Estimated by a model fitted to DFT

{"compound": "I4/mmm NbGa3(112) on Pmn21 WTe2(001)", "method": "ML-predicted r2SCAN+rVV10", "work per unit area to separate the interface into two free surfaces [J/m²]": 0.66}
{"compound": "film of palladium(110) on Sr3Sn2O7(100)", "method": "ML-predicted r2SCAN+rVV10", "remark": "this method failed a lab check: work of separation", "work per unit area to separate the interface into two free surfaces [J/m²]": 1.21}
{"compound": "film of sodium chloride (100) on Ba3GeO(010)", "method": "ML-predicted r2SCAN+rVV10", "work per unit area to separate the interface into two free surfaces [J/m²]": 0.47}
{"compound": "film of magnesium(0001) on silver aluminum sulfide (101)", "method": "ML-predicted r2SCAN+rVV10", "remark": "this method failed a lab check: work of separation", "work per unit area to separate the interface into two free surfaces [J/m²]": 1.11}